All results below come from a machine-learned surrogate that estimates what the named method would give; none is a calculation or measurement. Some random noise has been added.

The E_bind (neutral defects, > 0 is attractive) for the W–N complex (W_i–N_O) in corundum (alumina), according to surrogate HSE06 hybrid DFT, is 5.34 eV.
[surrogate r2SCAN meta-GGA] The bulk-to-interface transfer energy (dopant energy at the best interface site minus that in the semiconductor) for Al substituting for Ge at the boundary between Ge(001) and a film of IrO<sub>2</sub> (rutile type) (remark: an idealized interface) is -2.6 eV.
For the interface between Pd(001) and tetragonal zirconia-structured ZrO<sub>2</sub>(101) containing 4.4 atoms/nm² of Cl (remark: this method failed a lab check: a work of adhesion's change between two substrates), surrogate r²SCAN+rVV10 gives the relaxed work of separation as about 0.15 J m⁻².
At the surrogate HSE06 hybrid DFT level, the binding energy (positive if they attract) (between neutral defects) for an interstitial Co atom neighboring an interstitial vanadium atom in ZnGaInO$_4$ (P2/m, monoclinic, an ordered alloy) is about 0.72 eV.
In the surrogate r2SCAN meta-GGA description of a single Sc interstitial at the interface of Si(001) with an overlayer of ScGe (remark: an idealized interface), the bulk-to-interface segregation energy is about -1.3 eV.
For reference, the surrogate HSE06 hybrid DFT full dissociation energy (cost of separating the cluster into a vacancy and individual dopants, all neutral) for the vacancy-dopant cluster NAl3V in diamond cubic Si (Fd-3m) is 5.76 eV.
With surrogate HSE06 hybrid DFT, the binding energy (positive if they attract) (between neutral defects) for the (H(O)–Au(i)) defect complex in wurtzite zinc oxide is about 1.8 eV.
The value we adopt for the surrogate r2SCAN meta-GGA relaxed work of separation of a film of Ag(001) on β-gallia-structured Ga<sub>2</sub>O<sub>3</sub>(100) with Cl at a coverage of 1/4 ML at the interface (remark: not checked against measurements) is 0.12 J m⁻².
Next is a N–Na defect pair (N(O)–Naᵢ) in tetragonal SnO, where surrogate HSE06 hybrid DFT puts the binding energy (positive if they attract) (between neutral defects) at 1.1 eV.
The short answer is that the surrogate r²SCAN+rVV10 relaxed work of separation for Ir(001)/CaF<sub>2</sub>(111) with 0.60 ML of N between film and substrate (remark: this method failed a lab check: a work of adhesion's change between two substrates) is about 0.4 J m⁻².
The surrogate r2SCAN meta-GGA value of the relaxed interfacial work of separation for the RuAl(110)/CaF<sub>2</sub>(110) interface after the addition of C at 0.67 monolayer coverage (remark: not checked against measurements) is about 0.41 J m⁻².
The surrogate r2SCAN meta-GGA number for the interfacial segregation energy of an extra Ti atom between lattice sites in the interfacial region of K/SiGe(110) (remark: an idealized interface) is about -1.9 eV.
Our surrogate r2SCAN meta-GGA estimate of the relaxed work of separation (cost per unit area of detaching the film, with the impurity on the more favourable face) for the Cu(001)/MoB(112) stack with 14.3 atoms/nm² of H between the layers (remark: not checked against measurements) is 1.6 J m⁻².
